Machine-learning estimates for known or invented materials (not calculations).

Task: estimate the ML-r²SCAN result for a solid solution of mercury in copper at a temperature of 850 K.
Answer: free energy of segregation to grain boundaries -0.51 eV

Q: What does ML-r²SCAN give for a solid solution of titanium in copper at a temperature of 600 K?
A: The free energy of segregation to grain boundaries is -0.44 eV.

Task: estimate the ML-r²SCAN result for a solid solution of phosphorus in platinum at a temperature of 600 K.
Answer: free energy of segregation to grain boundaries -1.43 eV

Task: estimate the ML-r²SCAN result for a solid solution of cadmium in rhodium at a temperature of 550 K.
Answer: free energy of segregation to grain boundaries -0.60 eV

Task: estimate the ML-r²SCAN result for a solid solution of scandium in copper at a temperature of 450 K.
Answer: free energy of segregation to grain boundaries -0.86 eV

Task: estimate the ML-r²SCAN result for a solid solution of thallium in silver at a temperature of 800 K.
Answer: free energy of segregation to grain boundaries -0.23 eV

Q: What does ML-r²SCAN give for a solid solution of phosphorus in copper at a temperature of 900 K?
A: The free energy of segregation to grain boundaries is -0.83 eV.

Task: estimate the ML-r²SCAN result for a solid solution of tellurium in copper at a temperature of 700 K.
Answer: free energy of segregation to grain boundaries -0.93 eV

Task: estimate the ML-r²SCAN result for a solid solution of iodine in nickel at a temperature of 400 K.
Answer: free energy of segregation to grain boundaries -1.35 eV

Task: estimate the ML-r²SCAN result for Bi in Ru at 550 K.
Answer: free energy of segregation to grain boundaries -1.06 eV

Task: estimate the ML-r²SCAN result for a solid solution of fluorine in copper at a temperature of 600 K.
Answer: free energy of segregation to grain boundaries -0.94 eV

Task: estimate the ML-r²SCAN result for a solid solution of carbon in aluminum at a temperature of 650 K.
Answer: free energy of segregation to grain boundaries -0.47 eV